Surrogate-model predictions

formula & method & remark & ideal work of separation [J/m^2] \\
\hline
Imm2 Cu2GeTe3(101) on Imm2 Cu2SnTe3(101) & estimated r2SCAN+rVV10 & - & 0.79 \\
Fm-3m Al(110) on I4/mmm OsAl2(110) & estimated r2SCAN+rVV10 & this method failed a lab check: work of separation & 2.94 \\